| formula | space group | case | functional | result |
|---|---|---|---|---|
| (010) triclinic VI2·2H2O surface | P-1 | from the bulk band edges | ML-r2SCAN meta-GGA | IP 4.88 eV |
| MgCdZnS3 | Cc | (010) surface | ML-r2SCAN+rVV10 | surface energy 0.63 J m-2 |